The room-temperature ML-estimated formation enthalpy in Ba2C is -0.13 eV/atom.

The room-temperature ML-estimated formation enthalpy in VNO4 [Pmn21] is -1.24 eV/atom.

The room-temperature ML-estimated formation enthalpy in Sr4Hf2Ga3Fe2 is -0.18 eV/atom.

The room-temperature ML-estimated formation enthalpy in KLaCs2Cl6 is -2.45 eV/atom.

The room-temperature ML-estimated formation enthalpy in Li0.036Na0.084CoO2 is -0.98 eV/atom.

The room-temperature ML-estimated formation enthalpy in Nd3Ga is -0.39 eV/atom.

The room-temperature ML-estimated formation enthalpy in Cd2P6 is -0.18 eV/atom.

The room-temperature ML-estimated formation enthalpy in TlIO2H2 is -0.72 eV/atom.

The room-temperature ML-estimated formation enthalpy in EuCl is -2.30 eV/atom.

The room-temperature ML-estimated formation enthalpy in NaTiAlH2O5 is -2.46 eV/atom.

The room-temperature ML-estimated formation enthalpy in tin ditelluride is -0.20 eV/atom.